Properties predicted by machine learning:

amorphous Sb33S42Te25 | ML-r2SCAN+rVV10 (remark: a learned potential made the glass) | dens. 4.72 g cm⁻³
tetragonal NaMgP(001) slab (space group P4/nmm, No. 129) | ML-r²SCAN | E_vac − E_VBM 2.95 eV